Approximate values: calculated results with some random noise added.

Result for monolayer PbBi2Te4 stacked on monolayer MoTe2 (remark: unreliable, as it has next to no gap; this method failed a lab check: barrier for holes), approximate r2SCAN+rVV10 with HSE06 band edges level, hole barrier from the lower sheet into the upper: 0.50 eV.
The approximate r2SCAN+rVV10 with HSE06 band edges functional places the hole barrier from the lower sheet into the upper for monolayer PtO2 stacked on monolayer GeBi2Te4 (remark: this method failed a lab check: barrier for holes) at 2.24 eV.
Next is monolayer SiH stacked on monolayer MoS2 (remark: this method failed a lab check: barrier for holes), where approximate r2SCAN+rVV10 with HSE06 band edges puts the hole barrier from the lower sheet into the upper at -0.13 eV.
The approximate r2SCAN+rVV10 with HSE06 band edges functional places the hole barrier from the lower sheet into the upper for Mo0.25W0.75S2 on ZrSSe (remark: this method failed a lab check: barrier for holes) at about -0.05 eV.
The hole barrier from the lower sheet into the upper for monolayer CdI2 stacked on monolayer PbI2 (remark: this method failed a lab check: barrier for holes), according to approximate r2SCAN+rVV10 with HSE06 band edges, is 0.50 eV.
In this work, the hole barrier from the lower sheet into the upper for monolayer PtSeS stacked on monolayer WSeS (remark: this method failed a lab check: barrier for holes) at the approximate r2SCAN+rVV10 with HSE06 band edges level is 0.2 eV.
Going by approximate r2SCAN+rVV10 with HSE06 band edges, the hole barrier from the lower sheet into the upper for monolayer W0.25Mo0.75S2 stacked on monolayer HfS2 (remark: this method failed a lab check: barrier for holes) should be about -0.8 eV.
For a system consisting of SnS2 on SbI3 (remark: this method failed a lab check: barrier for holes), the approximate r2SCAN+rVV10 with HSE06 band edges hole barrier from the lower sheet into the upper is 0.69 eV.
The approximate r2SCAN+rVV10 with HSE06 band edges number for the hole barrier from the lower sheet into the upper of monolayer SnS stacked on monolayer ZrNCl (remark: unreliable, as it has next to no gap; this method failed a lab check: barrier for holes) is -2.5 eV.
Entry for Mo0.75W0.25Se2 on PtSe2 (remark: this method failed a lab check: barrier for holes): approximate r2SCAN+rVV10 with HSE06 band edges hole barrier from the lower sheet into the upper = -0.41 eV.
In approximate r2SCAN+rVV10 with HSE06 band edges, the hole barrier from the lower sheet into the upper associated with monolayer BiOBr stacked on monolayer BiTeCl (remark: this method failed a lab check: barrier for holes) is about 1.29 eV.
Q: What is the approximate r2SCAN+rVV10 with HSE06 band edges hole barrier from the lower sheet into the upper for monolayer W0.25Mo0.75Te2 stacked on monolayer InSe (remark: this method failed a lab check: barrier for holes)? A: about -1.06 eV.
Entry for monolayer MoSe2 stacked on monolayer HfNCl (remark: this method failed a lab check: barrier for holes): approximate r2SCAN+rVV10 with HSE06 band edges hole barrier from the lower sheet into the upper = about -1.85 eV.
Our approximate r2SCAN+rVV10 with HSE06 band edges estimate of the hole barrier from the lower sheet into the upper for SnSe2 on HfNBr (remark: this method failed a lab check: barrier for holes) is about 0.18 eV.
With the approximate r2SCAN+rVV10 with HSE06 band edges functional, the hole barrier from the lower sheet into the upper for PdS2 on MoSTe (remark: this method failed a lab check: barrier for holes) works out to about 1.61 eV.
We consider AlOCl on YOBr (remark: this method failed a lab check: barrier for holes), for which the approximate r2SCAN+rVV10 with HSE06 band edges hole barrier from the lower sheet into the upper is about 0.76 eV.
